formula  method  remark  Φm,eff [eV]
Ru3Nb/amorphous HfSiO4 gate stack, with 4.5 O/nm² at the interface  ML-DFT-r2SCAN  a learned potential made the glass; this method failed a lab check  4.90
crystalline HfTiC2 on amorphous HfSiO4  ML-DFT-r2SCAN  a learned potential made the glass; this method failed a lab check  4.87
TaHf on amorphous HfO2  ML-DFT-r2SCAN  a learned potential made the glass; this method failed a lab check  3.56
largely disordered Pb3Ti/amorphous SiO2 gate stack  ML-DFT-r2SCAN  a learned potential made the glass; this method failed a lab check  3.89
MgTi on amorphous Al2O3 with 7 O/nm² between them  ML-DFT-r2SCAN  a learned potential made the glass; this method failed a lab check  3.30
largely disordered Hf3Ni/amorphous SiO2 gate stack  ML-DFT-r2SCAN  a learned potential made the glass; this method failed a lab check  3.60
crystalline Be/amorphous ZrO2 gate stack  ML-DFT-r2SCAN  a learned potential made the glass; this method failed a lab check  3.92
Ga3Sr on amorphous ZrO2  ML-DFT-r2SCAN  a learned potential made the glass; this method failed a lab check  3.56
Pd3Hf/amorphous SiO2 gate stack  ML-DFT-r2SCAN  a learned potential made the glass; this method failed a lab check  4.26
BiMo on amorphous HfO2 with 4.5 O/nm² between them  ML-DFT-r2SCAN  a learned potential made the glass; this method failed a lab check  4.63
MoSb/amorphous Al2O3 gate stack  ML-DFT-r2SCAN  a learned potential made the glass; this method failed a lab check  4.58
AlHf/amorphous HfO2 gate stack, with 7 O/nm² at the interface  ML-DFT-r2SCAN  a learned potential made the glass; this method failed a lab check  3.51